# ML estimates for materials that may not exist

Task: estimate the ML-r2SCAN+rVV10 result for SiTiOxNy glass (Si:Ti = 68:32, O:N = 33:67) (remark: a learned potential made the glass).
Answer: density 3.26 g/cm³

Q: What does ML-r2SCAN+rVV10 give for Sb0.31Te0.65Se0.04 glass (remark: a learned potential made the glass)?
A: The density is 5.85 g/cm³.

Task: estimate the ML-r²SCAN result for amorphous Si73Ti11B16 (remark: a learned potential made the glass).
Answer: density 3.91 g/cm³

Task: estimate the ML-r2SCAN+rVV10 result for Y0.43Ge0.12Sb0.15S0.3 glass (remark: a learned potential made the glass).
Answer: density 5.05 g/cm³

Q: What does ML-r2SCAN+rVV10 give for Ge0.44Si0.29Te0.17Se0.1 glass (remark: a learned potential made the glass)?
A: The density is 4.55 g/cm³.

Q: What does ML-r²SCAN give for Al0.68B0.32 glass (remark: a learned potential made the glass)?
A: The density is 3.34 g/cm³.

Task: estimate the ML-r2SCAN+rVV10 result for Sb0.18Te0.62S0.2 glass (remark: a learned potential made the glass).
Answer: density 5.33 g/cm³

Task: estimate the ML-r2SCAN+rVV10 result for In0.59Ga0.27Si0.14O1.57 glass (remark: a learned potential made the glass).
Answer: density 5.84 g/cm³

Q: What does ML-r2SCAN+rVV10 give for Sn0.08Se0.04S0.88 glass (remark: a learned potential made the glass)?
A: The density is 2.48 g/cm³.

Task: estimate the ML-r2SCAN+rVV10 result for amorphous Al77Hf15Si8 oxynitride with 35% N (remark: a learned potential made the glass).
Answer: density 4.40 g/cm³

Q: What does ML-r2SCAN+rVV10 give for amorphous Hf76Y12Ni9Ti3 oxide (remark: a learned potential made the glass)?
A: The density is 8.68 g/cm³.

Task: estimate the ML-r2SCAN+rVV10 result for Sn0.68In0.17Zn0.15O1.77 glass (remark: a learned potential made the glass).
Answer: density 6.55 g/cm³

Task: estimate the ML-r2SCAN+rVV10 result for Si0.06As0.19Te0.36S0.39 glass (remark: a learned potential made the glass).
Answer: density 4.07 g/cm³

Task: estimate the ML-r2SCAN+rVV10 result for Sb0.07Te0.42Se0.51 glass (remark: a learned potential made the glass).
Answer: density 5.18 g/cm³

Q: What does ML-r2SCAN+rVV10 give for amorphous In48Ag27Zn25 oxide (remark: a learned potential made the glass)?
A: The density is 6.82 g/cm³.

Task: estimate the ML-r2SCAN+rVV10 result for Hf0.63Si0.22Zr0.09Ti0.06O2 glass (remark: a learned potential made the glass).
Answer: density 7.16 g/cm³